# ML estimates (not simulated directly)

ML-DFT (r2SCAN) predicts that orthorhombic BaIn2Rh (Pnma, No. 62) has an intrinsic resistivity at 300 K of 73 μΩ·cm. ML-DFT (r2SCAN) gives the (0001) surface of Sc3MnBi2Au2 (P63mc) a surface energy σ of 0.9 J/m². an ML model of a learned potential predicts that amorphous As35Sb7S58 has a mass density of 3.2 g cm⁻³. ML-r2SCAN on a learned potential's paths predicts that P vacancy migration in monoclinic CeTa7P4 (P2/m, No. 10) (path: the easiest) has an Em of 2.3 eV. ML-r2SCAN+D3 gives melt-quenched amorphous Ga-Sb-S (26 at.% Sb and 11 at.% S, balance Ga) (remark: a learned potential made the glass) a form. energy of -0.2 eV/atom. ML-r2SCAN+rVV10 gives the ML GaS/TiN(110) interface an ideal work of separation (unrelaxed) of 1.9 J/m². ML-hybrid DFT (HSE06) predicts that F on S's site in CsBiSeS (R3m) (remark: further charges may be stable) has a (1+/0) CTL above the VBM of 1.7 eV. ML-r2SCAN+rVV10 gives tetragonal Cs4MgGa6Ge4Te18 (I-42m, No. 121) an incompressibility of 19 GPa. ML-r2SCAN+rVV10 predicts that the ML HfSe2/Ru(0001) interface has an ideal work of separation (unrelaxed) of 1.4 J/m². ML-r2SCAN+rVV10 predicts that monolayer GaS on Ir(111) has an ideal work of separation (unrelaxed) of 0.9 J/m². ML-HSE06+SOC predicts that GaSb/GaAs0.125Sb0.875 on GaSb(110) (remark: this method failed a lab check) has a conduction-band offset (GaAs0.125Sb0.875 minus GaSb) of -0.2 eV. ML-DFT (r2SCAN) gives melt-quenched amorphous C-W-B-P (23 at.% W, 5 at.% B and 3 at.% P, balance C) (remark: a learned potential made the glass) an energy of formation from the elements of 0.3 eV/atom. ML-DFT (r2SCAN) gives amorphous Co59Y27Zr14 (remark: a learned potential made the glass; the modulus is about 15% above a fully relaxed glass's) a Young's modulus of elasticity of 74 GPa. ML-DFT (r2SCAN) predicts that monoclinic Y6UFe3S12O3 (Cc, No. 9) has an incompressibility of 80 GPa. ML-HSE06+SOC gives InAs0.0625P0.9375/Zn0.1875Mg0.8125S0.3125Se0.6875 on InAs(001) (remark: this method failed a lab check) a valence-band offset (InAs0.0625P0.9375 minus Zn0.1875Mg0.8125S0.3125Se0.6875) of 1.2 eV. ML-DFT (r2SCAN) gives K2PtAs (P1) an enthalpy of formation of -0.6 eV/atom.